Pb and Ni on each other's sites in NiPb2 [P21/c] (charge: 0) was studied in ML-r²SCAN, where its site-exchange energy for two neighboring atoms equals 1.99 eV. Within ML-PBEsol, rhombohedral AuCu19PdSc2 [R3m] is found to have an electrical resistivity at 300 K of 12.6 μΩ cm. Ti–Si–Zn–O glass (27.3 at.% Ti, 4.4 at.% Si, 2.4 at.% Zn and 65.9 at.% O) was studied in ML-r2SCAN+rVV10 (remark: a learned potential made the glass), where its elastic modulus (E) equals 111 GPa. Fr3(B12O12)I [P1] (at 300 K) was studied in ML-r²SCAN, where its isotope-pure lattice thermal conductivity (LTC) equals 1.56 W/(m·K). Within ML-r2SCAN+rVV10, the (010) face of orthorhombic InS3Sc [Cmc21] (from the bulk band edges) is found to have an ionization potential (IP) of 6.56 eV. Within ML-r2SCAN with HSE06 band edges, a CaAl2 contact to InGaP2(001) (remark: this method failed a lab check) is found to have an n-type SBH of 0.47 eV. the CdTe/MgSTe (62.5% Te) heterojunction (substrate: InAs(001)) was studied in ML-HSE06 + spin-orbit coupling (remark: this method failed a lab check), where its valence band offset of CdTe with respect to MgS0.375Te0.625 equals 0.95 eV. the SrHfO3/LaScO3 heterojunction (substrate: LaLu0.75Y0.25O3(001)) was studied in an ML model of a dielectric-dependent hybrid + spin-orbit coupling (remark: this method failed a lab check), where its valence band offset of SrHfO3 with respect to LaScO3 equals -0.48 eV. The (010) surface of CePd4Si2 [Cmmm] was studied in ML-r²SCAN, where its surface energy γ equals 1.46 J/m2. struvite-type RbMgPO4·6H2O was studied in ML-HSE06, where its estimated E_g equals 6.72 eV. Within ML-r2SCAN+rVV10 with HSE06 band edges, the hexagonal MoSe2(0001)/orthorhombic CsO(011) heterointerface is found to have a valence band offset of MoSe2 with respect to CsO of -0.31 eV. Within ML-HSE06, triclinic O16Os3Sr6TmV [P-1] (remark: 4f levels left out) is found to have an estimated E_g of 0.67 eV. Within an ML model of a dielectric-dependent hybrid + spin-orbit coupling, the LaGaO3/BiInO3 heterojunction (substrate: PrScO3(001)) (remark: this method failed a lab check) is found to have a conduction band offset of BiInO3 with respect to LaGaO3 of -1.02 eV. monoclinic K2O8SnV3 [Cc] was studied in ML-r2SCAN+U+rVV10, where its estimated E_g equals 0.75 eV. a Fe5Si3 contact to Si(111), with Ca segregation was studied in ML-r²SCAN, where its specific interfacial energy equals 1.04 J/m2. Within ML-r²SCAN, orthorhombic As2Pd4Rb [Cmmm] is found to have a ΔH_f of -0.44 eV/atom. trigonal Cs3O8Os2Tl [P-3m1] was studied in ML-r²SCAN, where its effective mass of a hole (m*_h) equals 22.4 m0. tetragonal Ag7Cd3I14 [I-42m] was studied in ML-HSE06, where its estimated E_g equals 0.00 eV. antiperovskite Ti3InN(111) deposited on tetragonal Cs2HgO2(001) was studied in ML-r2SCAN+rVV10 with HSE06 band edges (remark: this method failed a lab check), where its n-type SBH equals 2.73 eV. Within ML-r²SCAN, the (10-2) face of monoclinic ordered Y6Hf0.5Ti1.5TeO16 [P21] (from the bulk band edges) is found to have an ionization potential (IP) of 6.59 eV. V(110) on KCl(001) (rock salt structure) was studied in ML-r2SCAN+rVV10 with HSE06 band edges, where its n-type SBH equals 1.43 eV. amorphous Sb70Y30 oxynitride with 20% N was studied in ML-HSE06 (remark: a learned potential made the glass), where its estimated E_g including tail states equals 3.06 eV. Within ML-r²SCAN, a Co contact to Cd2SeTe(001) is found to have a specific interfacial energy of 1.88 J/m2. monoclinic RbS32Sc13Ti6 [P2/m] was studied in ML-r²SCAN, where its bulk modulus equals 25.3 GPa. Within ML-r²SCAN, Ba2Sc2Ti2TeS8 [P63cm] is found to have a ΔH_f of -1.96 eV/atom. Cu vacancy in Cu2ZnSiSe2S2 [C2] (in the growth that favours it most) was studied in ML-r2SCAN with HSE06 band edges (remark: further charges may be stable), where its formation energy with the Fermi level at midgap equals -0.03 eV. Within ML-r²SCAN, NpPt2In7 [I4/mmm] is found to have an electrical resistivity at 300 K of 22.5 μΩ cm. Within ML-r2SCAN+rVV10, orthorhombic AlF4NO [Pbcm] is found to have a bulk modulus of 56 GPa. Within ML-HSE06, the (101) surface of ZnAl2SnSb4 [I-42m] (from the bulk band edges) is found to have an ionization potential (IP) of 4.81 eV. orthorhombic PbZrO3 (lead zirconate) [Imma] was studied in ML-HSE06, where its optical dielectric constant equals 5.58. Zr–Sr–O glass (21.9 at.% Zr, 17.2 at.% Sr and 60.9 at.% O) was studied in ML-r²SCAN (remark: a learned potential made the glass), where its DC dielectric constant equals 17.5. Within ML-HSE06, Ba4CeZr3O12 [P1] is found to have a static dielectric constant ε_0 of 35.6.